Estimated by a model fitted to DFT

According to estimated r2SCAN+rVV10, Fm-3m NbC(100) on P63/mmc Co(10-10) has an ideal work of separation of 2.84 J m⁻².